# Properties predicted by machine learning for real and hypothetical materials (not calculations)

orthorhombic Cr2SbTeSe3 in #40 by ML-DFT-r2SCAN → shear modulus 28.1 GPa
trigonal MnInPaO6 (manganese indium protactinium oxide) in #149 by ML-r2SCAN+U → shear modulus 77 GPa
orthorhombic AcTe2S in #65 by ML-DFT-r2SCAN → shear modulus 22.0 GPa
trigonal SrCa3Fe8Si8 (strontium calcium iron silicide) in #164 by ML-r2SCAN+rVV10 → shear modulus 52 GPa
tetragonal Zr5Zn3Ni5Ir5Ru2 in #123 by ML-DFT-r2SCAN → shear modulus 88 GPa
orthorhombic Li2MgZnP2 (lithium magnesium zinc phosphide) in #33 by ML-DFT-r2SCAN → shear modulus 45.2 GPa
rhombohedral Ca3MgSi3Sn2 in #160 by ML-DFT-r2SCAN → shear modulus 33.0 GPa
monoclinic Pb3O2Br2 in #12 by ML-r2SCAN+U → shear modulus 10.7 GPa
Y7InTe3N6 in C2221 by ML-DFT-r2SCAN → shear modulus 50 GPa
tetragonal N5Pt3 in #123 by ML-DFT-r2SCAN → shear modulus 113 GPa
monoclinic Sr4CuGeBiPd8 in #8 by ML-DFT-r2SCAN → shear modulus 24.4 GPa
Y2Ti3Cu4Bi4Mo in P4/nmm by ML-DFT-PBEsol → shear modulus 39.5 GPa